Compound, Symmetry, Method, Result
Ti2GaB2, "Cmmm, orthorhombic", ML-r2SCAN+D4, predicted bandgap energy 0.00 eV
BaTa2V2O11, "R-3m, rhombohedral", ML-r2SCAN+U, shear modulus of elasticity 42.3 GPa